BaO-Bi2O3-HfO2 glass (molar ratio 56.8:23.5:19.8) was studied in ML-DFT-r2SCAN (remark: a learned potential made the glass), where its static dielectric constant equals 16.
Within ML-r2SCAN+rVV10, Si11H11ClN2O2S (P-1) is found to have a hole mass of 5 m_e.
Tl3YHg4Zn6Co2Sc2S18 (P2/m, no. 10) was studied in ML-DFT-r2SCAN, where its shear modulus equals 20 GPa.
CsBaPaO4 (C2, no. 5) (T = 300 K) was studied in ML-DFT-r2SCAN, where its isotopically pure lattice thermal conductivity equals 1.9 W/(m K).
amorphous Si60Al22B18 oxynitride with 33% N was studied in ML-r2SCAN+rVV10 (remark: a learned potential made the glass), where its density equals 2.6 g/cm³.
Al2O3-Y2O3-La2O3 glass (molar ratio 43:39:18) was studied in ML-r2SCAN+rVV10 (remark: a learned potential made the glass), where its Young's modulus equals 108 GPa.
the (0001) FeGa2S4 surface (P-3m1, no. 164) was studied in ML-DFT-r2SCAN, where its ionization energy equals 4.3 eV.
Ba6Mg2TeSe7 (Cmmm) was studied in ML-r2SCAN+rVV10, where its predicted band gap equals 2.0 eV.
ZnGa2TiO6 (P21/c, no. 14) was studied in ML-DD-r2SCANH with spin-orbit coupling, where its predicted band gap equals 5.2 eV.
Within ML-r2SCAN+rVV10, Hf2O3Te (Pcca, no. 54) is found to have a predicted band gap of 1.4 eV.
Within ML-r2SCAN+rVV10, Be (0001) on a diamond-type C (110) substrate (remark: this method failed a lab check) is found to have a work of separation of 4.1 J/m².
Within ML-DFT-r2SCAN, the Al2O3–VTi interface (remark: a learned potential made the glass) is found to have a unrelaxed work of separation of 3.8 J/m².
Within ML-r2SCAN+rVV10, HfO2-Al2O3 glass (molar ratio 91.9:8.1) (remark: a learned potential made the glass) is found to have a Young's modulus of 154 GPa.
Within ML-DFT-r2SCAN, the Sn impurity in Cu at T = 700 K is found to have a free energy of segregation to grain boundaries of -0.6 eV.
the (103) Zn4TeSe3 surface (I-42m, no. 121) was studied in ML-DFT-r2SCAN, where its surface energy equals 0.5 J/m².
amorphous Ge45In22S33 was studied in ML-r2SCAN+rVV10 (remark: a learned potential made the glass), where its formation energy equals -0.2 eV/atom.